Approximate values from a learned model (not simulated directly).

When Mg4CdTe5 (space group P3m1) is calculated with ML-DFT (r2SCAN), the bulk elastic modulus is 38.1 GPa.

When Bi2Sr2O5 (space group P21/c, monoclinic) is calculated with ML-DFT (r2SCAN), the bulk elastic modulus is 56 GPa.

We ran ML-DFT (r2SCAN) on Ag2ErGaO4 (space group R-3m) and found that its bulk elastic modulus is 138 GPa.

We ran ML-r²SCAN+U+rVV10 on 8H hexagonal perovskite TaCrBa2O6 and found that its bulk elastic modulus is 160 GPa.

We ran ML-DFT (r2SCAN) on Nb5Cr4Al (space group P4/mmm) and found that its bulk elastic modulus is 176 GPa.

When ScBPd3Br2Cl3 (space group C2/m, monoclinic) is calculated with ML-r²SCAN+D4, the bulk elastic modulus is 19.2 GPa.

When HfSi39C40 (space group Cm, monoclinic) is calculated with ML-DFT (r2SCAN), the bulk elastic modulus is 228 GPa.

We ran ML-r²SCAN+rVV10 on C4H7ClN2K2O4S (space group Imma) and found that its bulk elastic modulus is 23.8 GPa.

When In2NaKTe2Se2 (space group Ibam, orthorhombic) is calculated with ML-DFT (r2SCAN), the bulk elastic modulus is 19.3 GPa.

We ran ML-DFT (r2SCAN) on CaBe2Ge2-type Ir2YSi2 and found that its bulk elastic modulus is 195 GPa.

When Pd2KC4 (space group P-4m2, tetragonal) is calculated with ML-DFT-PBEsol, the bulk elastic modulus is 65 GPa.

When CoGa2Al5Mg7Ca (space group Cmc21, orthorhombic) is calculated with ML-DFT (r2SCAN), the bulk elastic modulus is 60 GPa.